Properties predicted by machine learning for known or invented materials:

[ML-DFT-HSE06] Mg2V2O7 (magnesium pyrovanadate) in #12, (001) face, from the bulk band edges: ionisation energy = 9.1 eV
[ML-DFT-HSE06] Tl2Bi4Te4Se10O(101) surface in #15, from the bulk band edges: ionisation energy = 5.4 eV
[ML-DFT-r2SCAN] ClF·HF(10-1) surface in #4, from the bulk band edges: ionisation energy = 8.0 eV
[ML-DFT-r2SCAN] MgWN2 in P63/mmc, (0001) surface, from the bulk band edges: ionisation energy = 2.8 eV
[ML-DFT-HSE06] LaBi3Sn3Se3S9(11-23) surface in #161, from the bulk band edges: ionisation energy = 6.2 eV
[ML-r²SCAN+rVV10] Ge4Te3S(010) surface in #13, from the bulk band edges: ionisation energy = 4.4 eV
[ML-DFT-HSE06] Be7In4Te7As4(100) surface in #2, from the bulk band edges: ionisation energy = 5.3 eV
[ML-DFT-HSE06] K2NiCl5(110) surface in #107, from the bulk band edges: ionisation energy = 7.1 eV
[ML-r²SCAN+rVV10] Ba3YScSe6(0001) surface in #167, from the bulk band edges: ionisation energy = 4.8 eV
[ML-DFT-r2SCAN] SrZn(CO3)2 in R-3, (0001) surface, from the bulk band edges: ionisation energy = 6.7 eV
[ML-DFT-HSE06] double perovskite Ba2ZnMoO6(100) surface, from the bulk band edges: ionisation energy = 4.9 eV
[ML-DFT-HSE06] Sr3Ga2P4(110) surface in #15, from the bulk band edges: ionisation energy = 3.7 eV
[ML-DFT-r2SCAN] AsPO5(001) surface in #19, from the bulk band edges: ionisation energy = 10.4 eV
[ML-r²SCAN+rVV10] Be2GeSiAs4 in Cc, (22-1) surface, from the bulk band edges: ionisation energy = 5.2 eV
[ML-DFT-HSE06] YScO3 in Pnma, (001) surface, from the bulk band edges: ionisation energy = 6.6 eV
[ML-r²SCAN+rVV10] Mg2Sc10Te9S8(061) surface in #63, from the bulk band edges: ionisation energy = 5.4 eV